compound, space group, functional, volume-specific absorption cross-section σ_abs/V of a small sphere in H₂O (400–700 nm) [μm²/μm³]
ordered Ni2Sn0.5Si0.5, "Pmc2_1, no. 26", ML-DFT (r2SCAN), 19.3
Ag4GaRh2, "P3m1, no. 156", ML-DFT (r2SCAN), 20.5
ZrTi2Fe3Re2Mo6, "P4/mmm, no. 123", ML-DFT (r2SCAN), 9.5
Zr3Sc2Ga16, "Ama2, no. 40", ML-DFT (r2SCAN), 9.6